Surrogate-model predictions

crystal, symmetry, case, functional, remark, result
HfO2, Pca21, nearest-neighbour pair of Y at a site normally held by Hf and Na on the Hf sublattice, estimated HSE06, -, binding energy of the pair in charge state 0 0.65 eV
bixbyite In2O3, -, substitutional N on the O site as a nearest neighbour of substitutional Ta on the In site, ML-estimated HSE06, -, binding energy (attraction positive) for N_O(+3) + Ta_In(+2) → N_O–Ta_In(+5) -1.76 eV
4H-SiC, -, As on the Si sublattice as a nearest neighbour of Ga occupying one C site, ML-estimated HSE06, shallow levels aren't counted, location of ε(+2/+1) above the valence band edge 0.12 eV
germanium, -, S on Ge's site next to interstitial Be, surrogate HSE06, -, binding energy of the pair in charge state 0 1.43 eV
wurtzite AlN, -, Li at a site normally held by Al next to W at a site normally held by Al, ML-predicted HSE06, shallow levels aren't counted, +2/+1 thermodynamic level (from VBM) 0.68 eV
GaAs, F-43m, "mobile interstitial Pd in charge state +1, zinc-blende", estimated r2SCAN, -, kinetic barrier to long-range diffusion 0.22 eV
m-ZrO2, -, nearest-neighbor pair of Ti on the Zr site and a Se_O substitution, surrogate HSE06, -, equilibrium binding energy at the host's own trapped hole's level 1.16 eV
AlAs, F-43m, "vacancy-mediated Se diffusion, zinc-blende, on As's site, paired with a vacancy of As, charge -2", estimated r2SCAN, -, diffusion barrier 2.94 eV
rock-salt TaC, -, Cr substituting Ta and migrating via a Ta vacancy, ML-estimated r2SCAN, -, migration enthalpy 4.87 eV
α-GaN, -, complex of substitutional Hf on the Ga site and the Re-on-Ga substitution at nearest-neighbour separation, estimated HSE06, shallow levels aren't counted, energy of the +4/+3 transition above the valence band top 0.15 eV
"Hf0.5Zr0.5O2 in hafnia's polar orthorhombic form, with Hf and Zr in alternate (001) planes", -, nearest-neighbour pair of the Ge-on-Hf substitution and Br on the O sublattice, ML-HSE06, -, complex binding energy for total charge +3 1.07 eV
tetragonal SrTiO3, I4/mcm, Ag on Ti's site next to Br on O's site, ML-predicted HSE06, -, binding energy of the pair in charge state 0 0.64 eV
α-Al2O3, -, nearest-neighbor pair of interstitial oxygen and calcium substituting for aluminum, ML-HSE06, shallow levels aren't counted, ε(+2/+1) above the valence band maximum 0.36 eV
silicon, -, complex of Pd on the Si site and Pd on the Si site, surrogate HSE06, -, binding energy of the +2 complex 0.89 eV
β-Ga2O3, C2/m, nearest-neighbor pair of a S_O substitution and a Cu_Ga substitution, surrogate HSE06, shallow levels aren't counted, ε(0/-1) − E_V 2.4 eV
quartz-type GeO2, -, +1 state of interstitially diffusing Pd, surrogate r2SCAN, -, rate-limiting migration barrier 0.46 eV
c-BN, -, nearest-neighbour pair of W at a site normally held by B and one Se atom in place of a host N atom, ML-HSE06, -, "energy lowering upon pairing, Se_N(+1) + W_B(+1) → Se_N–W_B(+2) -0.37 eV"
zinc-blende SiGe, F-43m, "single P atom replacing Ge and Zr at a site normally held by Si side by side, an ordered alloy", estimated HSE06, shallow levels aren't counted, ε(+1/0) above the valence band maximum 0.99 eV
rutile TiO2, -, C occupying one Ti site as a nearest neighbour of the V_Ti defect, ML-HSE06, -, binding energy for C_Ti(+2) + v_Ti(0) → C_Ti–v_Ti(+2) 0.96 eV
beta-Si3N4, P63/m, I_N-Mn_i pair, ML-predicted HSE06, -, binding energy (positive if they attract) (I_N(+2) + Mn_i(+2) → I_N–Mn_i(+4)) -1.89 eV
zinc-blende InP, -, Fe_In substitutional defect and the Y-on-In substitution on neighbouring sites, ML-HSE06, -, association energy for Fe_In(0) + Y_In(0) → Fe_In–Y_In(0) 0.08 eV
"crystalline InGaZnO4, with Ga and Zn ordered in rows", -, S_O substitution beside Na substituting for Ga, ML-estimated HSE06, shallow levels aren't counted, transition level above valence band (+4/+2) 0.96 eV
ZnSe, -, "Ti_Zn-V_Zn pair in the -1 charge state, zinc-blende", ML-estimated HSE06, -, rate-limiting migration barrier 1.6 eV
LiTaO3, -, "Fe(i) in charge state +2, rhombohedral", ML-r2SCAN, -, activation energy for migration 1.63 eV